Machine-learning estimates:

compound, space group, method, result
Zn2PdSr3, "P4/mmm, tetragonal", ML-r2SCAN, states at Fermi level 0.70 per eV per atom
La3Zn3As4Au4, "I4mm, tetragonal", ML-r²SCAN+rVV10, cohesive energy with spin-orbit coupling 4.04 eV/atom